Estimates, from a fitted model

# ML-estimated band-gap energy [electron volts]; ML-estimated bulk modulus [GPa]
InHg4As5.41Br0.59 = 0.62, 52
Zn0.98Mn0.02Te = 2.28, 49.8
Ni0.9Ca0.1Ag2O2 = 1.21, 127
Cs8Si3H20 = 3.81, 12.2
CsSb0.85As0.15O5H4 = 4.64, 24.8
Cd0.47Mg0.53Se = 2.83, 51
Al0.94Ga0.06P0.556Sb0.444 = 1.70, 73
Y5O2NS4 = 2.81, 100